Learned estimates of DFT results for real and hypothetical materials (not first-principles results).

* PtTe2 monolayer on a 1T-TaSe2 electrode: ML-r2SCAN+rVV10 unrelaxed work of separation W_sep 0.31 J m-2